Machine-learning estimates, not calculations

Compound, Symmetry, System, Method, Association energy for Fe_Al(0) + Cl_i(-1) → Fe_Al–Cl_i(-1) [eV]
wurtzite AlN, P63mc, Fe on Al's site next to interstitial Cl, estimated HSE06, 0.95